ML-r2SCAN meta-GGA predicts that FeAg2SnHgS5 [I-42m] has a predicted band gap of 0.16 eV. ML-r2SCAN meta-GGA gives Zn and Si on each other's sites in ZrSi4Zn [F-43m] (charge: 0) a defect formation energy E_form of a closely spaced antisite pair of 0.29 eV. ML-r2SCAN meta-GGA predicts that Sc2Ti3Mn4Ga3C6 [P-62m] has a shear modulus of elasticity of 109 GPa. ML-HSE06+SOC gives In0.3125Ga0.6875As0.375Sb0.625/In0.375Ga0.625As0.5625Sb0.4375 on InP(001) (remark: this method failed a lab check) a hole barrier from In0.3125Ga0.6875As0.375Sb0.625 into In0.375Ga0.625As0.5625Sb0.4375 of 0.17 eV. ML-r2SCAN meta-GGA gives YPd5Pt2 [I4/mmm] an E_form of -0.49 eV atom⁻¹. ML-r2SCAN meta-GGA predicts that Ta4V8In3Sn3C6 [P-6m2] has a bulk modulus B of 145 GPa. ML-r2SCAN+rVV10 gives amorphous zirconium magnesium oxide (Mg/(Zr+Mg) = 0.45) (remark: a learned potential made the glass) an energy of formation ΔE_f of -3.39 eV atom⁻¹. ML-r2SCAN meta-GGA predicts that CaNd2Gd2O7(010) [Cc] (remark: 4f levels left out) has an ionization potential of 4.63 eV. ML-r2SCAN+rVV10 predicts that Ge2SnO6 [C2/m] (remark: without LO-TO splitting) has a highest optical phonon frequency at Γ of 790 1/cm. ML-HSEsol predicts that SrCo2SnSe4 [Ama2] has an E_form of -0.82 eV atom⁻¹. ML-r2SCAN meta-GGA gives amorphous silicon aluminum tantalum oxide (Al/(Si+Al+Ta) = 0.27, Ta/(Si+Al+Ta) = 0.19) (remark: a learned potential made the glass) a per-atom formation energy of -2.95 eV atom⁻¹. ML-r2SCAN meta-GGA gives amorphous magnesium zirconium oxide (Mg0.88Zr0.12O1.12) (remark: a learned potential made the glass) a static dielectric constant of 12.1. ML-r2SCAN+rVV10 with HSE06 band edges predicts that trigonal CaZn2As2(10-11) with a fcc Cu(111) overlayer (remark: this method failed a lab check) has an n-type barrier height of 0.76 eV. ML-r2SCAN+rVV10 gives K5Ga8AgBiSb9(010) [P-1] a surface energy per unit area of 0.48 J/m². ML-r2SCAN+rVV10 predicts that rhombohedral Bi(0001) deposited on trigonal Pr2O3(0001) (remark: this method failed a lab check) has an ideal work of separation (W_sep) of 0.37 J/m². ML-r2SCAN meta-GGA predicts that Y3InS6(010) [P21212] (from the bulk band edges) has an ionization potential of 6.57 eV. ML-r2SCAN+rVV10 gives LiLa16Ir15As32 [Pmm2] a bulk modulus B of 115 GPa. ML-r2SCAN meta-GGA predicts that TiTa4B6 [Cmmm] has a bulk modulus B of 293 GPa. ML-HSE06 hybrid DFT gives interstitial H in Cs8VCoPd3Se48S4 [P1] (remark: further charges may be stable) a charge-state transition level (+/0) referenced to the VBM of 0.64 eV. ML-r2SCAN+rVV10 predicts that a bilayer of LiAuI4 (remark: this method failed a lab check) has a work of adhesion (W_ad) of 0.247 J/m². ML-r2SCAN+rVV10 predicts that Nd3SbSe3(0001) [R3c] (remark: 4f levels left out) has an ionization potential of 4.94 eV. ML-r2SCAN with HSE06's shift gives amorphous tellurium lead oxide (Pb/(Te+Pb) = 0.28) (remark: a learned potential made the glass; this method failed a lab check) a predicted Tauc optical gap of 3.56 eV. ML-r2SCAN meta-GGA predicts that YAl(BO3)2 [P63/m] has an electronic dielectric permittivity ε_el (r2SCAN meta-GGA) of 3.10. ML-r2SCAN meta-GGA gives the (100) surface of Ba2Ca4H18Pt3 [Cmce] a surface energy per unit area of 0.42 J/m². ML-r2SCAN meta-GGA gives amorphous silicon aluminum oxide (Si0.89Al0.11O1.945) (remark: a learned potential made the glass) a predicted band gap (tail states included) of 5.14 eV. ML-r2SCAN+rVV10 gives SnGeSF2 [P-6m2] a conduction-band effective mass of 0.43 mₑ. ML-r2SCAN meta-GGA predicts that Ag and Mg on each other's sites in Mg6Rh2Ag [P-3m1] (charge: 0) has a defect formation energy E_form of a closely spaced antisite pair of 0.17 eV. ML-r2SCAN meta-GGA gives Rb2Al2WS3O16 [C2/m] a hole eff. mass of 7.5 mₑ. ML-r2SCAN with hybrid band edges gives the InP–Hf0.6Pr0.4O1.31N0.33 interface (remark: a learned potential made the glass; this method failed a lab check; 4f levels left out) an electron tunneling barrier of 2.22 eV. ML-HSE06 hybrid DFT predicts that RbNdSe2 [R-3m] has an ion-clamped dielectric constant of 4.89. ML-r2SCAN+rVV10 predicts that a-LaBON (29.8 at.% La, 13.4 at.% B, 40.9 at.% O and 15.9 at.% N) (remark: a learned potential made the glass) has a dens. of 5.61 g/cm^3. ML-r2SCAN with HSE06's shift gives a-Te-Sb-S (23 at.% Sb and 11 at.% S, balance Te) (remark: a learned potential made the glass; this method failed a lab check) a predicted Tauc optical gap of 0.58 eV.